These calculated values have been blurred a little, so none is exact.

For Hf on Zr's site next to N on O's site in monoclinic ZrO2 (P21/c), the pair binding energy (Hf_Zr^{0} + N_O^{-} ⇌ (Hf_Zr-N_O)^{-}, > 0 is attractive) at the approximate PBE0 level of theory is about 0.38 eV.
As for sample 6 of the junction between amorphous Ti0.50Si0.50 and the underlying Si with one Sb atom in an interstice of the film (site 3, coordination shell of 2 Ti and 8 Si), the segregation energy relative to the bulk with approximate HSE06+SOC comes out at about 0.88 eV.
What does approximate r2SCAN meta-GGA give for the segregation energy E_seg from the GaN interior of Sb in place of N at the interface of AlN on GaN(0001) (0.71×10¹⁴ per cm²)? -0.03 eV.
The predicted electron injection barrier shift for the sulfur impurity occupying silicon site 1 in plane 3, surrounded by 4 Si, at an amorphous Ti0.50Si0.50 contact on silicon (wide sample 7), using approximate r²SCAN (VASP, unrelaxed), is about -0.43 eV.
The approximate r2SCAN meta-GGA result for the upper-bound migration barrier for 3D percolation of migration of the Ti interstitial in zircon-type ZrSiO4 (net charge +4) (remark: In r2SCAN a form with the displaced host atom further from the guest, or the host further rearranged, lies up to 0.6 eV below the lowest compact form) is 1.30 eV.
For the InAs/GaSb(001) heterojunction with an interfacial Te_Sb defect (1.33·10¹⁴ at./cm²), approximate r2SCAN meta-GGA gives the energy change on moving the impurity from the main interface site to the Sb site in the 7th atomic layer of GaSb as 0.13 eV.
Approximate HSE06 hybrid DFT | the Ge-Sn pair (Ge_Ga–Sn_Ga) in β-Ga2O3 (C2/m, #12) | pair binding energy (neutral defects, > 0 is attractive) | about -0.30 eV
What does approximate r2SCAN meta-GGA give for the unrelaxed work of adhesion of the Hf3Al–a-SiO2 interface (remark: a learned potential made the glass)? 2.32 J/m^2.
This section concerns Cu as an interstitial at the interface of GaAs on Ge(001) (0.78×10¹⁴ per cm²) (remark: another sort of site lies lower), whose segregation energy E_seg from the GaAs interior in approximate r2SCAN meta-GGA is -0.36 eV.
Question: For Mo0.75W0.25Te2 on HfS2 (remark: unreliable, as it has next to no gap), what is the ΔEc (top layer relative to the bottom layer) in approximate r²SCAN+rVV10 with HSE06 band edges? Answer: 1.06 eV.
For the fluorine interstitial defect at the interface formed by GaP on the (001) face of silicon (1.69·10¹⁴ at./cm²), the energy of the interstitial configuration in the interior of silicon, measured from the primary interface site expected from approximate HSE06 hybrid DFT is about 0.37 eV.
For the In0.25Ga0.75N/GaN(0001) heterojunction with an interfacial S_N defect (2.85·10¹⁴ at./cm²), approximate r2SCAN meta-GGA gives the segregation energy E_seg from the In0.25Ga0.75N interior as -0.11 eV.
Approximate r²SCAN+rVV10 with HSE06 band edges puts the Schottky barrier height for holes for P4/mbm Nb3B2(100) on F-43m AlSb(110) (remark: this method failed a lab check: a barrier's change between two metals on one substrate) at 0.9 eV.
At the approximate r2SCAN meta-GGA level, the unrelaxed work of adhesion for largely disordered Zn on amorphous Al2O3 with 4.5 O/nm² between them (remark: a learned potential made the glass) is 2.34 J/m^2.
The approximate HSE06 hybrid DFT metastable (0/+) defect level below the bottom of the conduction band for interstitial H next to interstitial O in β-Si3N4 (P63/m) is about 4.26 eV.
With the approximate r2SCAN meta-GGA functional, the ΔG_seg (bulk → GB) for Cr dissolved in Ag at 500 K works out to about 0.32 eV.
The approximate HSE06 hybrid DFT partitioning energy (bulk In0.25Ga0.75N minus bulk GaN) for substitutional Al on the Ga or In site at the In0.25Ga0.75N/GaN(0001) heterointerface (2.85·10¹⁴ at./cm²) is about -0.07 eV.
In the approximate r²SCAN+rVV10 with HSE06 band edges description of a HfS2/PdSe2 van der Waals heterostructure, the ΔEc (top layer relative to the bottom layer) is about -0.69 eV.
